Surrogate-model predictions

Calculations on Pm-3m YbHg(110) on Fm-3m Rb2TeCl6(110) with ML-estimated r2SCAN+rVV10 (remark: this method failed a lab check: work of separation) yield a work of interfacial separation of 1.8 J/m^2. Calculations on cubic ZnSe (110) on cubic InP (100) with ML-estimated r2SCAN+rVV10 yield a work of interfacial separation of 0.7 J/m^2. With ML-estimated r2SCAN+rVV10, we obtain for cubic K2Se (111) on orthorhombic InS (010) a work of interfacial separation of 0.3 J/m^2. With ML-estimated r2SCAN+rVV10, we obtain for Fddd BaAu2P4(001) on F-43m HoNiSb(110) a work of interfacial separation of 1.9 J/m^2. With ML-estimated r2SCAN+rVV10, we obtain for oP10-CrB4 (100) on monoclinic Sr2Ru3O10 (10-1) a work of interfacial separation of 4.8 J/m^2. Calculations on cubic LaSb (100) on face-centered cubic Ag (111) with ML-estimated r2SCAN+rVV10 yield a work of interfacial separation of 1.3 J/m^2. Calculations on rhombohedral RbLuS2 (0001) on rhombohedral RbTbSe2 (11-20) with ML-estimated r2SCAN+rVV10 yield a work of interfacial separation of 0.3 J/m^2. With ML-estimated r2SCAN+rVV10, we obtain for L12 NbIr3 (111) on cubic Laves phase HfMo2 (111) a work of interfacial separation of 5.9 J/m^2. Calculations on fcc Pb (100) on monoclinic Sb2AsS2 (20-1) with ML-estimated r2SCAN+rVV10 (remark: this method failed a lab check: work of separation) yield a work of interfacial separation of 0.5 J/m^2. Calculations on rhombohedral BiI3 (0001) on trigonal Ge2Sb2Te5 (0001) with ML-estimated r2SCAN+rVV10 yield a work of interfacial separation of 0.3 J/m^2. Calculations on cubic CuI (111)A on hexagonal CdSe (10-10) with ML-estimated r2SCAN+rVV10 yield a work of interfacial separation of 0.5 J/m^2. With ML-estimated r2SCAN+rVV10, we obtain for Pm-3m Ba3SnO(110) on P-43m Cu3VS4(110) (remark: this method failed a lab check: work of separation) a work of interfacial separation of 1.9 J/m^2. With ML-estimated r2SCAN+rVV10, we obtain for rock-salt TbAs (100) on orthorhombic Ru2Si (010) a work of interfacial separation of 2.4 J/m^2. With ML-estimated r2SCAN+rVV10, we obtain for Fm-3m Ir(100) on P42/nmc ZrO2(001) (remark: this method failed a lab check: work of separation) a work of interfacial separation of 1.8 J/m^2. Calculations on Al3Sc(111) on NiSi(111) (MnP structure) with ML-estimated r2SCAN+rVV10 (remark: this method has passed no lab check, and failed one on pairs that react) yield a work of separation (WoS) of 2.8 J/m^2. Calculations on hexagonal Zr (0001) on cubic BaSnO3 (100) with ML-estimated r2SCAN+rVV10 (remark: this method failed a lab check: work of separation) yield a work of interfacial separation of 4.2 J/m^2.